# Estimates from a network trained on simulations for real and hypothetical materials

[ML-r2SCAN+rVV10] NbSe2/1L HfSe2 contact: work of separation without relaxation = 0.26 J/m2
[ML-r2SCAN+rVV10] monolayer MoSSe (Se side down) on CoSi2(111): work of separation without relaxation = 0.39 J/m2
[ML-r2SCAN+rVV10] Tl(10-10)/1L BiOBr contact: work of separation without relaxation = 0.31 J/m2
[ML-r2SCAN+rVV10] Ti2CCl2/1L ZrNCl contact: work of separation without relaxation = 0.23 J/m2
[ML-r2SCAN+rVV10] monolayer BiOBr on Cu(100): work of separation without relaxation = 0.50 J/m2
[ML-r2SCAN+rVV10] graphite/1L SnSe contact: work of separation without relaxation = 0.35 J/m2
[ML-r2SCAN+rVV10] monolayer ZrNCl on Cu(110): work of separation without relaxation = 0.51 J/m2
[ML-r2SCAN+rVV10] Bi(0001)/1L GeSe contact: work of separation without relaxation = 0.40 J/m2
[ML-r2SCAN+rVV10] Ti3C2Cl2/1L h-BN contact: work of separation without relaxation = 0.26 J/m2
[ML-r2SCAN+rVV10] Cu(100)/1L ZrS3 contact: work of separation without relaxation = 2.07 J/m2
[ML-r2SCAN+rVV10] NiTe2/1L α-In2Se3 (octahedral In down) contact: work of separation without relaxation = 0.32 J/m2
[ML-r2SCAN+rVV10] Rh(100)/1L Bi2Te3 contact: work of separation without relaxation = 3.07 J/m2